Machine-learning estimates, not calculations

When hexagonal C (0001) on top of CaO2 (001) is calculated with ML-predicted r2SCAN+rVV10 (remark: this method failed a lab check: work of separation), the work of separation is 0.32 J m⁻².

We ran ML-predicted r2SCAN+rVV10 on Co2FeAl (110) on top of Y3Ge4 (001) and found that its work of separation is 2.68 J m⁻².

We ran ML-predicted r2SCAN+rVV10 on Fm-3m Au(110) on Pnma BaCu2S2(100) (remark: this method failed a lab check: work of separation) and found that its work of separation is 1.78 J m⁻².

When Cu3Au (111) on top of TbZn (100) is calculated with ML-predicted r2SCAN+rVV10, the work of separation is 3.05 J m⁻².

We ran ML-predicted r2SCAN+rVV10 on YRh2 (111) on top of K2Se (111) (remark: this method failed a lab check: work of separation) and found that its work of separation is 1.29 J m⁻².

We ran ML-predicted r2SCAN+rVV10 on Ti (10-10) on top of Ag (111) and found that its work of separation is 2.95 J m⁻².

When TiW (110) [bcc (110)] on top of Sm (0001) is calculated with ML-predicted r2SCAN+rVV10, the work of separation is 3.01 J m⁻².

We ran ML-predicted r2SCAN+rVV10 on Ti3InN (111) on top of Ti3AlN (110) and found that its work of separation is 3.76 J m⁻².

We ran ML-predicted r2SCAN+rVV10 on c-BN (110) on top of ZnTe (110) and found that its work of separation is 0.27 J m⁻².

We ran ML-predicted r2SCAN+rVV10 on Hf5Si3 (0001) on top of YOF (0001) (remark: this method failed a lab check: work of separation) and found that its work of separation is 0.97 J m⁻².

When Pnma GeS(001) on P2/c ScNbO4(010) is calculated with ML-predicted r2SCAN+rVV10, the work of separation is 0.37 J m⁻².

When Ni3P (110) on top of ZnGeP2 (110) is calculated with ML-predicted r2SCAN+rVV10 (remark: this method failed a lab check: work of separation), the work of separation is 1.82 J m⁻².

When Na (111) on top of RhSi (111) is calculated with ML-predicted r2SCAN+rVV10, the work of separation is 1.71 J m⁻².

We ran ML-predicted r2SCAN+rVV10 on TaS2 (0001) on top of SrTiO3 (100) (remark: this method failed a lab check: work of separation) and found that its work of separation is 0.65 J m⁻².

We ran ML-predicted r2SCAN+rVV10 on Pt (100) on top of NbPd3 (112) and found that its work of separation is 4.72 J m⁻².

We ran ML-predicted r2SCAN+rVV10 on tetragonal YSi2 (001) on top of Cu3NbS4 (100) (remark: this method failed a lab check: work of separation) and found that its work of separation is 1.08 J m⁻².

We ran ML-predicted r2SCAN+rVV10 on the Zn (0001)–corundum-type Ga2O3 (11−20) interface (remark: this method failed a lab check: a work of adhesion's change between two substrates) and found that its work of separation is 0.67 J m⁻².

When Pt2Si (101) on top of HoTl (111) is calculated with ML-predicted r2SCAN+rVV10, the work of separation is 2.99 J m⁻².

When TiIr3 (100) on top of cubic La (100) is calculated with ML-predicted r2SCAN+rVV10, the work of separation is 4.18 J m⁻².

When Mg (0001) on top of Li3Sb (110) is calculated with ML-predicted r2SCAN+rVV10 (remark: this method failed a lab check: work of separation), the work of separation is 0.79 J m⁻².

When C2/m Ni3Sn4(100) on P-3m1 La2O2S(01-11) is calculated with ML-predicted r2SCAN+rVV10 (remark: this method failed a lab check: work of separation), the work of separation is 1.42 J m⁻².

When HoTe (100) on top of hexagonal CdSe (10-10) is calculated with ML-predicted r2SCAN+rVV10 (remark: this method failed a lab check: work of separation), the work of separation is 0.71 J m⁻².

When the Al (111)–Bi2O3 (010) interface is calculated with ML-predicted r2SCAN+rVV10 (remark: this method failed a lab check: a work of adhesion's change between two substrates), the work of separation is 0.97 J m⁻².

When TbZn (100) on top of VTc (110) is calculated with ML-predicted r2SCAN+rVV10, the work of separation is 3.62 J m⁻².